None of the values below was calculated or measured; each is a machine-learned estimate of what the named method would yield. Some random noise has been added.

The relaxed separation work that ML-predicted r²SCAN+rVV10 assigns to Cu(001) deposited over 8.3e14 C atoms per square centimetre on B-terminated aluminium diboride-structured TaB2(0001) (remark: this method has passed no lab check, and failed one on pairs that react) is 1.9 J/m^2.
Q: What is the ML-predicted r2SCAN meta-GGA work of separation after relaxation for the Au(001)/rock salt-structured NaCl(001) interface after the addition of 1 ML of Cr (remark: not checked against measurements)? A: 0.3 J/m^2.
For the work of separation (relaxed separated slabs minus the joined interface, per unit area, with the impurity on its preferred side) of the Ni(111)/Ti-terminated 312 MAX-structured Ti3AlC2(0001) junction incorporating F at 0.43 monolayer coverage (remark: not checked against measurements), ML-predicted r2SCAN meta-GGA yields 0.9 J/m^2.
The work of separation (relaxed, with the impurity staying on whichever surface gives the lower energy) for the CuPd(110)-on-delafossite-structured PdCoO2(01-12) interface carrying an amount of Si equivalent to 0.88 ML (remark: not checked against measurements), according to ML-predicted r2SCAN meta-GGA, is 2.2 J/m^2.
For a system consisting of Au(111) in contact with pseudobrookite-structured Ta3N5(011) across an interface containing 7.1 atoms of Cl per square nanometre (remark: this method failed its lab check), the ML-predicted r²SCAN+rVV10 separation energy per unit area (after relaxation, impurity kept on the side that minimizes the energy) is 0.92 J/m^2.
Property: separation energy per unit area (after relaxation, impurity kept on the side that minimizes the energy); system: Ca(111) bonded to B-terminated CuAl2-structured W2B(001) with H at a dose of 1.2e15 cm^-2 in between (remark: this method has passed no lab check, and failed one on pairs that react); ML-predicted r²SCAN+rVV10 value: about 1.45 J/m^2.
Modelling ZrO2(001) (baddeleyite type) covered first with Cl impurities at 8.7e14 cm⁻² and then with Co(0001) (remark: not checked against measurements) with ML-predicted r2SCAN meta-GGA, one finds that the interfacial work of separation (both surfaces relaxed, impurity retained by the one that binds it more strongly) is 0.01 J/m^2.
Our ML-predicted r2SCAN meta-GGA estimate of the relaxed work of adhesion for an interface holding 4.5e14 Mn atoms per square centimetre between Ir(111) and ruthenium diboride-structured OsB2(110) (remark: not checked against measurements) is 3.86 J/m^2.
The ML-predicted r2SCAN meta-GGA prediction for the relaxed work of separation of the RuAl(110)-on-tungsten carbide-structured MoC(10-10) interface carrying B at a coverage of 3/4 ML (remark: not checked against measurements) is 3.17 J/m^2.
The ML-predicted r²SCAN+rVV10 value of the relaxed work of separation (impurity left on the energetically preferred surface) for the Bi(0001)/Al-terminated 211 MAX-structured Nb2AlC(0001) interface with 0.43 ML of C (remark: this method has passed no lab check, and failed one on pairs that react) is 0.9 J/m^2.
